Learned estimates of DFT results:

Q: What does ML-r²SCAN give for Co3Cu2Ge12Rh4 [C2/m, No. 12]?
A: The product of resistivity and electron mean free path along the least favourable axis is 45 ×10⁻¹⁶ Ω m².

Task: estimate the ML-r²SCAN+rVV10 result for a neutral Sn vacancy in AgSn3Se4 [Cmmm].
Answer: vacancy-induced change in total magnetic moment 0.00 μB

Task: estimate the ML-r²SCAN result for AgCdGaTe3 [Cm].
Answer: highest thickness-shear piezoelectric coupling K² 0 %

Q: What does ML-r²SCAN give for Li2ReTe3 [Amm2, No. 38]?
A: The energetic preference for ferromagnetism over the lowest-lying alternative ordering is -26 meV per magnetic atom.

Q: What does ML-r²SCAN give for RhIrIn2 [Pmmm, No. 47]?
A: The reflectance at 650 nm is 51 %.

Q: What does ML-r²SCAN give for InAu3Pd2 [Cmmm, No. 65]?
A: The imaginary part of the dielectric constant due to interband transitions at 1 eV is 29.

Q: What does ML-r²SCAN give for ZnZr [P21/m, No. 11]?
A: The reflectance at 633 nm is 51 %.

Task: estimate the ML-r²SCAN+U and HSE06 result for MgMnVO3 [P-1, No. 2].
Answer: total intensity of the IR-active modes 3697 km/mol

Q: What does ML-r²SCAN give for Ba2MgTiSe5 [C2, No. 5] (absolute temperature 300 K)?
A: The thermal diffusivity due to phonons is 0.6 mm²/s.

Task: estimate the ML-r²SCAN result for ZnGaTcF9 [Pm, No. 6].
Answer: ρ 4.5 g/cm³

Q: What does ML-r²SCAN give for CeNiGe2 [Cmcm, No. 63]?
A: The elastic stiffness C44 is 65 GPa.

Task: estimate the ML-r²SCAN result for Ir23B6 [Fm-3m].
Answer: Fermi-surface rms average of v_F 2.5 ×10⁵ m/s

Task: estimate the ML-r²SCAN+rVV10 shifted to the HSE06 gap result for C3H5F5P2O2V2 [P21, No. 4].
Answer: direct contribution to the absorption coefficient at 589 nm 0 per μm

Q: What does ML-r²SCAN give for MgRh2AuSi [P4/mmm]?
A: The dip reflectance is 45 %.

Task: estimate the ML-r²SCAN result for Zr2VPtC [P4/mmm, No. 123].
Answer: elastic stiffness C33 410 GPa

Q: What does ML-r²SCAN give for BaYO2 [P4/mmm]?
A: The elastic stiffness C44 is 42 GPa.

Task: estimate the ML-r²SCAN result for DyHfIr [P4/nmm] (remark: 4f moments left out).
Answer: spin polarization P of the electric current 8 %

Task: estimate the ML-r²SCAN result for Sc5AsSb5 [Cm, No. 8].
Answer: energy of cohesion 4.3 eV per atom

Q: What does ML-r²SCAN+rVV10 with HSE06 band edges give for P21/c SrBiO3(010) on P4/nmm BaHBr(001), fit 2?
A: The barrier height for electrons going from BaHBr to SrBiO3 is -2.5 eV.

Q: What does ML-r²SCAN give for Sc6ZnGa [P4/mmm]?
A: The imaginary part of the dielectric constant due to interband transitions at 1 eV is 35.

Q: What does ML-r²SCAN give for SrAuAl4 [Cmcm, No. 63]?
A: The reflectance at 550 nm is 62 %.

Task: estimate the ML-r²SCAN result for Sr4CaGe2Au6O [P4/mmm, No. 123].
Answer: unscreened Drude plasma energy 3.7 eV

Q: What does ML-r²SCAN give for Mn3Sn2S2 [R-3m]?
A: The position of the reflectivity dip is 449 nm.

Q: What does ML-r²SCAN give for KLiO2 [C2/m]?
A: The cell volume per atom is 13 Å³ per atom.